Machine-learning estimates, not calculations

## monoclinic HfO2 [P21/c], As on the O sublattice and Ta substituting for Hf on neighbouring sites
ML-predicted HSE06 results
remark: shallow levels aren't counted
(+3/+2) level measured from the valence band maximum: 1.86 eV

## corundum (Al2O3), substitutional Sn on the Al site adjacent to one I atom in place of a host O atom
ML-predicted HSE06 results
charge-conserving binding energy for I_O(+2) + Sn_Al(+1) → I_O–Sn_Al(+3): -0.7 eV

## 4H-carborundum, vacancy on the carbon sublattice paired with vanadium at an interstitial site
ML-hybrid DFT (HSE06) results
binding energy for neutral pair from neutral constituents (energy released on pairing): 3.89 eV